Learned estimates of DFT results for possibly hypothetical materials (not simulated directly).

compound & symmetry & theory & remark & result \\
\hline
PbTcO$_4$F & C2/m, no. 12 & ML-r2SCAN+rVV10 & - & E$_f$ -1.8 eV/atom \\
crystalline IrNiC$_2$/Al$_2$O$_3$ interface & - & ML-r²SCAN & a learned potential made the glass & work of separation W$_{sep}$ without relaxation 1.3 J/m² \\
Y$_2$SiO$_5$($\bar{1}$11) covered by Cu(111) & - & ML-r2SCAN+rVV10 with HSE06 band edges & - & n-SBH 3.0 eV \\
RbSrZnCl$_5$ & C2/c, no. 15 & ML-r2SCAN+rVV10 & - & average electron effective mass 0.5 m₀ \\